compound & symmetry & system & theory & remark & transition level ε(+/0) measured from the VBM [eV] \\
\hline
ScInTe3 & Cmc2_1 & Mn on the Sc site (Mn_{Sc}) & ML-r2SCAN+rVV10 with HSE06 band edges & further charges may be stable & 0.01 \\
Ca3Sn2GeAs6 & Pbca & Ca monovacancy (V_{Ca}) & ML-hybrid DFT (HSE06) & further charges may be stable & 0.13 \\
CdF2 & P4_2/mnm & S on the F site (S_{F}) & ML-r2SCAN with HSE06 band edges & further charges may be stable & 2.04 \\
In4As3P & P-43m & Se on the P site (Se_{P}) & ML-r2SCAN+rVV10 with HSE06 band edges & further charges may be stable & 0.67 \\